Calculated results with some random noise added

Crystal & Space group & System & Theory & Remark & Result \\
\hline
BN & F-43m & N vacancy & approximate HSE & v_N can rearrange into a lower defect & (+1/0) CTL above the VBM 3.98 eV \\
InGaZnO4 & P2/m & N on O's site next to N on O's site, an ordered alloy & approximate HSE & - & (-1/-2) CTL above the VBM 2.61 eV \\
TiO2 & P42/mnm & Be migration by the interstitial mechanism, rutile, charge +2 & approximate r²SCAN & - & migration barrier Em in the [0 0 1] direction 0.54 eV \\
baddeleyite-type HfO2 & - & V_O-Ti_Hf & approximate HSE & - & binding energy Eb for Ti_Hf^-1 + V_O^+1 → (Ti_Hf–V_O)^0 (> 0 is attractive) 0.92 eV \\
ZnSe & - & migration of the silver interstitial, q = +1 & approximate r²SCAN & - & migration barrier for 3D diffusion 0.41 eV \\
AlN & - & Li_Al-Ga_Al & approximate HSE & - & (+1/0) CTL above the VBM 0.01 eV \\
monoclinic ZrO2 & - & V_O-Al_Zr & approximate HSE & - & binding energy Eb for Al_Zr^0 + V_O^+2 → (Al_Zr–V_O)^+2 (> 0 is attractive) 0.79 eV \\
rhombohedral AlLaO3 & No. 167 & V_O-V_Al & approximate HSE & the host may rearrange around v_Al–v_O(+2); the host may rearrange around v_Al–v_O(+1) & (+2/+1) CTL above the VBM 1.38 eV \\